Predictions of a model fitted to DFT for known or invented materials (not simulated directly)

Task: estimate the ML-GW (G0W0@r2SCAN) result for BaScInTe4 (barium scandium indium telluride) (space group No. 82).
Answer: predicted electronic band gap 2.55 eV

Q: What does ML-HSE06 give for Sc10Nb4N3O7 (space group No. 8)?
A: The predicted electronic band gap is 0.00 eV.